Estimates, from a fitted model

# ML-estimated hardness [GPa]
TbPr2 = 0.57
Bi2Te2PbSe2 = 0.66
YbFe2 = 3.9
TaTiNbCrP = 11
FeNb2O5 (iron niobium oxide) = 8
intermetallic Mn2.66Pt5Zr1.4Sc0.6 = 5.8
Ta0.97V0.03C (tantalum vanadium carbide) = 24
Co3S2 (cobalt sulfide) = 3.9
MgAl2V2Cr8O16 = 12
K3PbSeI3O16 = 1.8
TbHfTiNbPt = 4.6
Nd2HoTaO7 (neodymium holmium tantalum oxide) = 9
intermetallic PdTl = 1.9
Ti0.82V0.18N = 23
MoC (molybdenum carbide) = 23
Ta0.98Re0.02 = 1.6